Estimated by a model fitted to DFT

When P-3m1 Ge2Sb2Te5(0001) on F-43m ZnTe(111)B is calculated with ML-estimated r2SCAN+rVV10, the ideal work of separation (W_sep) is 0.33 J/m^2.

When Pm-3m ScPd3(100) on P63/mmc Al5C3N(0001) is calculated with ML-estimated r2SCAN+rVV10 (remark: this method failed a lab check: work of separation), the ideal work of separation (W_sep) is 2.19 J/m^2.

When Ca4Sb2O(001) deposited on Ba4As2O(001) is calculated with ML-estimated r2SCAN+rVV10, the ideal work of separation (W_sep) is 0.57 J/m^2.

We ran ML-estimated r2SCAN+rVV10 on ferroelectric orthorhombic ZrO2(100) deposited on Y2Ti2O7(100) and found that its ideal work of separation (W_sep) is 1.72 J/m^2.

When TiN(100) deposited on SrMg(100) is calculated with ML-estimated r2SCAN+rVV10, the ideal work of separation (W_sep) is 1.35 J/m^2.

We ran ML-estimated r2SCAN+rVV10 on MgGeP2(110) deposited on Cu2SiSe3(010) and found that its ideal work of separation (W_sep) is 1.62 J/m^2.

When BaMg2As2(0001) deposited on Sb2S3(100) is calculated with ML-estimated r2SCAN+rVV10, the ideal work of separation (W_sep) is 0.43 J/m^2.

We ran ML-estimated r2SCAN+rVV10 on Na2S(110) deposited on SrN2O6(110) and found that its ideal work of separation (W_sep) is 0.46 J/m^2.

We ran ML-estimated r2SCAN+rVV10 on Rh(100) deposited on ZnGa2Se4(100) (remark: this method failed a lab check: work of separation) and found that its ideal work of separation (W_sep) is 2.34 J/m^2.

When HfSi(001) deposited on Li(110) is calculated with ML-estimated r2SCAN+rVV10, the ideal work of separation (W_sep) is 1.83 J/m^2.

We ran ML-estimated r2SCAN+rVV10 on Sc5Ge3(10-11) deposited on 1T'-MoTe2(001) and found that its ideal work of separation (W_sep) is 1.14 J/m^2.

When Cr2AlC(0001) deposited on Pb2ZrTiO6(110) [perovskite (100)] is calculated with ML-estimated r2SCAN+rVV10 (remark: this method failed a lab check: work of separation), the ideal work of separation (W_sep) is 1.94 J/m^2.

When Ag(100) deposited on NbB2(11-20) is calculated with ML-estimated r2SCAN+rVV10, the ideal work of separation (W_sep) is 2.44 J/m^2.

When Cu(111) deposited on KNdS2(0001) is calculated with ML-estimated r2SCAN+rVV10 (remark: this method failed a lab check: work of separation), the ideal work of separation (W_sep) is 0.41 J/m^2.

When Pmmn TaNi3(001) on Fm-3m MgO(100) is calculated with ML-estimated r2SCAN+rVV10 (remark: this method failed a lab check: work of separation), the ideal work of separation (W_sep) is 1.08 J/m^2.

We ran ML-estimated r2SCAN+rVV10 on BAsO4(100) deposited on RbCl(100) and found that its ideal work of separation (W_sep) is 0.21 J/m^2.

We ran ML-estimated r2SCAN+rVV10 on P-3m1 PtSe2(0001) on R-3m RbSmS2(0001) (remark: this method failed a lab check: work of separation) and found that its ideal work of separation (W_sep) is 0.26 J/m^2.

We ran ML-estimated r2SCAN+rVV10 on TaNi2(110) deposited on cubic ZrO2(111) (remark: this method failed a lab check: work of separation) and found that its ideal work of separation (W_sep) is 1.68 J/m^2.

We ran ML-estimated r2SCAN+rVV10 on CuGaS2(110) deposited on HfPdSn(110) and found that its ideal work of separation (W_sep) is 1.66 J/m^2.

When P21/m MoTe2(001) on I4/mcm CuAl2(110) is calculated with ML-estimated r2SCAN+rVV10, the ideal work of separation (W_sep) is 0.69 J/m^2.

We ran ML-estimated r2SCAN+rVV10 on Fe4N(100) deposited on CaMoO4(101) (remark: this method failed a lab check: work of separation) and found that its ideal work of separation (W_sep) is 1.2 J/m^2.

When TiAl3(101) deposited on SrAg5(11-21) is calculated with ML-estimated r2SCAN+rVV10, the ideal work of separation (W_sep) is 2.24 J/m^2.

We ran ML-estimated r2SCAN+rVV10 on InBO3(10-11) deposited on CsCuO(100) and found that its ideal work of separation (W_sep) is 1.31 J/m^2.

When Pn-3m Cu2O(111) on Pbcm CaNb2O4(010) is calculated with ML-estimated r2SCAN+rVV10, the ideal work of separation (W_sep) is 1.42 J/m^2.

When MoGe2(101) deposited on Zr3Si(100) is calculated with ML-estimated r2SCAN+rVV10, the ideal work of separation (W_sep) is 3.69 J/m^2.

We ran ML-estimated r2SCAN+rVV10 on KNdTe2(0001) deposited on MgF2(101) and found that its ideal work of separation (W_sep) is 0.27 J/m^2.

When MgAg(100) deposited on Pt2Ge3(001) is calculated with ML-estimated r2SCAN+rVV10, the ideal work of separation (W_sep) is 2.27 J/m^2.

We ran ML-estimated r2SCAN+rVV10 on V3Ge(100) deposited on MoP(0001) and found that its ideal work of separation (W_sep) is 4.83 J/m^2.

We ran ML-estimated r2SCAN+rVV10 on R-3m As(0001) on Cmcm YGe(010) and found that its ideal work of separation (W_sep) is 1.25 J/m^2.

When I4/mmm In(110) on Pnma SrY2O4(100) is calculated with ML-estimated r2SCAN+rVV10 (remark: this method failed a lab check: work of separation), the ideal work of separation (W_sep) is 1.08 J/m^2.

When ZrTe(10-11) deposited on BaSiO3(001) is calculated with ML-estimated r2SCAN+rVV10 (remark: this method failed a lab check: work of separation), the ideal work of separation (W_sep) is 1.21 J/m^2.

We ran ML-estimated r2SCAN+rVV10 on DyH2(111) deposited on PtSe2(0001) and found that its ideal work of separation (W_sep) is 1.65 J/m^2.